Note: every value here is a machine-learned estimate of the named method's result; none was calculated or measured. Some random noise has been added.

The ML-predicted r2SCAN prediction for the segregation energy (minimum dopant energy over interface sites minus its energy within the semiconductor) of the Ru interstitial at an interface site in the Nb3Pt/Si(110) stack (remark: an idealized interface) is -2.6 eV.
We report the ML-predicted HSE06 binding energy (energy released when two neutral defects form a neutral pair) for a complex of the Ag-on-N substitution and the Sc_i defect at nearest-neighbour separation in orthorhombic Si2N2O as 2.4 eV.
The relaxed interfacial work of separation for the Tl(0001)-on-α-cristobalite-type SiO2(001) interface carrying C at 0.17 monolayer coverage (remark: not checked against measurements), according to ML-predicted r2SCAN, is 0.9 J/m².
Q: What is the ML-predicted HSE06 interstitial-to-cluster binding energy for the dopant-decorated vacancy Zn2V in silicon after capturing an extra Ru atom between lattice sites (remark: all defects neutral)? A: about 2.27 eV.
The predicted neutral complex binding energy for S occupying one Sb site and the As-on-Ga substitution on neighbouring sites in GaSb, using ML-predicted HSE06, is about 1.23 eV.
In the ML-predicted HSE06 description of a defect pair in WSe2 (P63/mmc) with an extra F atom between lattice sites next to substitutional Bi on the Se site, the binding energy (drop in energy from two distant neutral defects to one neutral pair) is 1.2 eV.
As for a substitutional Bi atom at the interface of Ge(001) with an overlayer of amorphous Zr0.8Sc0.2O1.9 (remark: an idealized interface; a learned potential made the glass), the interface segregation energy (lowest-energy interface site minus semiconductor bulk site) with ML-predicted r2SCAN comes out at about -0.3 eV.
